K2Y3Cu6 (001) in C2/m
functional: ML-r2SCAN+rVV10
work function: 2.4 eV